Estimated by a model fitted to DFT

With ML-predicted r2SCAN, we obtain for Al_i diffusion in zinc blende ZnS (triply positive) a migration barrier of 1.52 eV.
With ML-r2SCAN, we obtain for Ta_i diffusion in rutile tin dioxide (doubly positive) a migration barrier of 1.36 eV.
With estimated HSE06, we obtain for In-vacancy-assisted migration of In-site Na in bixbyite indium oxide (net charge -5) a migration barrier of 1.88 eV.
Calculations on Cl_i diffusion in bulk 2H-tungsten disulfide (singly positive) with ML-predicted r2SCAN yield a migration barrier of 0.9 eV.
With ML-estimated r2SCAN, we obtain for Zn_i diffusion in monoclinic zirconia (net charge 0) a migration barrier of 2.14 eV.
Calculations on La-vacancy-assisted migration of La-site Nb in hexagonal lanthanum oxide (singly negative) with surrogate r2SCAN yield a migration barrier of 2.11 eV.
With ML-predicted r2SCAN, we obtain for Pd_i diffusion in diamond-cubic silicon (doubly positive) a migration barrier of 0.73 eV.
Calculations on vanadium migration by the interstitial mechanism in TiO2 (P42/mnm) (rutile, charge +2) with ML-predicted r2SCAN yield a migration barrier of 1.52 eV.